Estimates for ideal, clean interfaces

At the estimated r²SCAN+rVV10 level, Fm-3m Al(111) on P21/c PrCuS2(001) (remark: this method failed a lab check: work of separation) shows a work of interfacial separation of 0.9 J/m2.

According to estimated r²SCAN+rVV10, bcc W (110) deposited on ScB12 (111) has a work of interfacial separation of 6.7 J/m2.

According to estimated r²SCAN+rVV10, YGe3 (010) deposited on hexagonal Co (0001) has a work of interfacial separation of 3.6 J/m2.

According to estimated r²SCAN+rVV10, Ni (111) on a corundum-type Ga2O3 (11−20) substrate (remark: this method failed a lab check: a work of adhesion's change between two substrates) has a work of separation (WoS) of 1.6 J/m2.

According to estimated r²SCAN+rVV10, MoP (0001) deposited on SnO2 (101) (remark: this method failed a lab check: work of separation) has a work of interfacial separation of 3.8 J/m2.

At the estimated r²SCAN+rVV10 level, P-3m1 NiTe2(0001) on C2/c GdNbO4(110) (remark: this method failed a lab check: work of separation) shows a work of interfacial separation of 0.4 J/m2.

According to estimated r²SCAN+rVV10, Fm-3m Pt(100) on Pnma CaH2(011) (remark: this method failed a lab check: work of separation) has a work of interfacial separation of 2.9 J/m2.

At the estimated r²SCAN+rVV10 level, I41/amd Sn(100) on I4/mmm SrGa4(103) shows a work of interfacial separation of 1.1 J/m2.